amorphous Sb96Gd4 oxynitride with 9% N was studied in an ML model of a learned potential, where its mass density (ρ) equals 4.90 g/cc.
Within an ML model of a learned potential, a-Sb3N2 is found to have a mass density (ρ) of 5.30 g/cc.
Within an ML model of a learned potential, amorphous Sb24Ge21Te55 is found to have a mass density (ρ) of 5.84 g/cc.
Within an ML model of a learned potential, amorphous As20Si16Te58S6 is found to have a mass density (ρ) of 4.67 g/cc.